Properties predicted by machine learning (not first-principles results):

Q: What does ML-HSE give for the (210) surface plane of LiZn(CO3)(OH) [Pmn21] (from the bulk band edges)?
A: The E_vac − E_VBM is 7.78 eV.

Task: estimate the ML-r2SCAN+rVV10 result for the (11-20) surface plane of ZrFe3C4 (zirconium iron carbide) [R-3m].
Answer: vacuum work function 4.13 eV

Task: estimate the ML-r2SCAN+rVV10 result for a neutral Co vacancy (V_Co) in Hf-Pd-Co compound Hf4PdCo [P4/mmm] (Co-rich).
Answer: energy of formation 1.77 eV

Q: What does ML-r2SCAN+rVV10 give for CuZn (110) on top of β-NaFeO2-structured MgSiN2 (010) (remark: this method failed a lab check)?
A: The work of separation is 1.42 J m-2.